crystal & symmetry & system & functional & remark & result \\
\hline
GaN & P63mc, no. 186 & Ti(Ga) defect & ML-r²SCAN with HSE06 band edges & further charges may be stable & transition level above valence band (+1/0) 3.0 eV \\
SrPtF6 & R-3, no. 148 & (11-20) slab, from the bulk band edges & ML-r²SCAN & - & ionization potential 8.4 eV \\
ScHf2Al2 & P4/mbm, no. 127 & - & ML-r²SCAN & - & shear modulus 72 GPa \\
Na2ZnH4 & Pnma & Fe on Zn's site & ML-r²SCAN with HSE06 band edges & further charges may be stable & transition level above valence band (0/-1) 4.0 eV \\
Ba3SiO5(110) on ZnO(10-10), coincidence cell 2 & - & - & ML-r²SCAN+rVV10 with HSE06 band edges & - & valence offset (film less substrate) 0.4 eV \\
Ra3In2O6 & I4/mmm & - & ML-r²SCAN & - & electron effective mass 0.3 m_e \\
TiC(100)–1L SnSe2 interface & - & - & ML-r²SCAN+rVV10 with HSE06 band edges & this method failed a lab check & electron barrier 0.1 eV \\
LaGa2(10-11)/ScPO4(100) interface & - & - & ML-r²SCAN+rVV10 & this method failed a lab check & work of separation 0.9 J/m² \\